ML-r2SCAN+rVV10 gives gallium indium tin zinc oxide glass (In/(Ga+In+Sn+Zn) = 0.34, Sn/(Ga+In+Sn+Zn) = 0.23, Zn/(Ga+In+Sn+Zn) = 0.09) (remark: a learned potential made the glass) an elastic modulus of 115 GPa. ML-r2SCAN predicts that glassy Co-P-Zr (16 at.% P and 14 at.% Zr, balance Co) (remark: a learned potential made the glass; the modulus is about 15% above a fully relaxed glass's) has an elastic modulus of 155 GPa. ML-r2SCAN+rVV10 predicts that Se-Ge-In glass (24 at.% Ge and 17 at.% In, balance Se) (remark: a learned potential made the glass) has an elastic modulus of 27.1 GPa. ML-r2SCAN+rVV10 gives Te-As-Se-Sb glass (30 at.% As, 22 at.% Se and 8 at.% Sb, balance Te) (remark: a learned potential made the glass) an elastic modulus of 18.2 GPa. ML-r2SCAN+rVV10 gives amorphous Si86B14 oxynitride with 52% N (remark: a learned potential made the glass) an elastic modulus of 153 GPa. ML-r2SCAN+rVV10 gives tin germanium zinc indium oxide glass (Ge/(Sn+Ge+Zn+In) = 0.15, Zn/(Sn+Ge+Zn+In) = 0.07, In/(Sn+Ge+Zn+In) = 0.03) (remark: a learned potential made the glass) an elastic modulus of 117 GPa. ML-r2SCAN+rVV10 gives hafnium aluminum tantalum oxide glass (Al/(Hf+Al+Ta) = 0.31, Ta/(Hf+Al+Ta) = 0.08) (remark: a learned potential made the glass) an elastic modulus of 150 GPa. ML-r2SCAN+rVV10 gives silicon yttrium aluminum germanium oxide glass (Y/(Si+Y+Al+Ge) = 0.31, Al/(Si+Y+Al+Ge) = 0.21, Ge/(Si+Y+Al+Ge) = 0.1) (remark: a learned potential made the glass) an elastic modulus of 93 GPa. ML-r2SCAN+rVV10 gives S-Se-Ge-P glass (36 at.% Se, 17 at.% Ge and 10 at.% P, balance S) (remark: a learned potential made the glass) an elastic modulus of 12.9 GPa. ML-r2SCAN+rVV10 gives amorphous Ge51Zn33Ga16 oxide (remark: a learned potential made the glass) an elastic modulus of 77 GPa. ML-r2SCAN+rVV10 gives amorphous Sn63Nb22Ir10W5 oxide (remark: a learned potential made the glass) an elastic modulus of 105 GPa. ML-r2SCAN+rVV10 gives SiMgON glass (33.6 at.% Si, 4.6 at.% Mg, 42.1 at.% O and 19.8 at.% N) (remark: a learned potential made the glass) an elastic modulus of 123 GPa. ML-r2SCAN+rVV10 gives germanium silicon tantalum titanium oxide glass (Si/(Ge+Si+Ta+Ti) = 0.22, Ta/(Ge+Si+Ta+Ti) = 0.21, Ti/(Ge+Si+Ta+Ti) = 0.17) (remark: a learned potential made the glass) an elastic modulus of 62 GPa. ML-r2SCAN+rVV10 gives Se-Te-Ag glass (28 at.% Te and 10 at.% Ag, balance Se) (remark: a learned potential made the glass) an elastic modulus of 20.2 GPa. ML-r2SCAN+rVV10 predicts that amorphous Ta62B22Na12Ge4 oxide (remark: a learned potential made the glass) has an elastic modulus of 75 GPa. ML-r2SCAN+rVV10 predicts that lanthanum titanium silicon oxide glass (Ti/(La+Ti+Si) = 0.37, Si/(La+Ti+Si) = 0.15) (remark: a learned potential made the glass) has an elastic modulus of 88 GPa. ML-r2SCAN predicts that amorphous Fe49B14Ga37 (remark: a learned potential made the glass; the modulus is about 15% above a fully relaxed glass's) has an elastic modulus of 119 GPa. ML-r2SCAN predicts that amorphous La34Fe51Ni15 (remark: a learned potential made the glass; the modulus is about 15% above a fully relaxed glass's) has an elastic modulus of 49.0 GPa. ML-r2SCAN+rVV10 gives amorphous Si57Mo36Al7 oxide (remark: a learned potential made the glass) an elastic modulus of 50.1 GPa. ML-r2SCAN predicts that glassy Ta-Ir-Si (16 at.% Ir and 12 at.% Si, balance Ta) (remark: a learned potential made the glass; the modulus is about 15% above a fully relaxed glass's) has an elastic modulus of 178 GPa. ML-r2SCAN+rVV10 gives amorphous Sn32Zn27In26W15 oxide (remark: a learned potential made the glass) an elastic modulus of 99 GPa. ML-r2SCAN+rVV10 gives boron germanium tantalum oxide glass (Ge/(B+Ge+Ta) = 0.2, Ta/(B+Ge+Ta) = 0.07) (remark: a learned potential made the glass) an elastic modulus of 33.9 GPa. ML-r2SCAN+rVV10 gives amorphous Ge32Sb8In2Se58 (remark: a learned potential made the glass) an elastic modulus of 22.3 GPa. ML-r2SCAN+rVV10 predicts that tantalum barium oxide glass (Ta0.76Ba0.24O2.14) (remark: a learned potential made the glass) has an elastic modulus of 71 GPa. ML-r2SCAN+rVV10 predicts that amorphous As38Se55P7 (remark: a learned potential made the glass) has an elastic modulus of 15.8 GPa. ML-r2SCAN+rVV10 predicts that germanium zirconium oxide glass (Ge0.65Zr0.35O2) (remark: a learned potential made the glass) has an elastic modulus of 76 GPa. ML-r2SCAN+rVV10 predicts that amorphous Si53Hf35Al12 oxide (remark: a learned potential made the glass) has an elastic modulus of 87 GPa. ML-r2SCAN+rVV10 predicts that amorphous Si63Pt37 oxynitride with 12% N (remark: a learned potential made the glass) has an elastic modulus of 77 GPa. ML-r2SCAN+rVV10 predicts that amorphous Ge24Si26Te50 (remark: a learned potential made the glass) has an elastic modulus of 27.9 GPa. ML-r2SCAN+rVV10 gives amorphous N30B70 at 2.106 g/cm³ (remark: a learned potential made the glass) an elastic modulus of 211 GPa. ML-r2SCAN+rVV10 predicts that HfAlON glass (21.8 at.% Hf, 15.8 at.% Al, 53.1 at.% O and 9.4 at.% N) (remark: a learned potential made the glass) has an elastic modulus of 161 GPa. ML-r2SCAN+rVV10 predicts that Si-Zr-O glass (cation ratio Si:Zr = 85:15) (remark: a learned potential made the glass) has an elastic modulus of 66 GPa.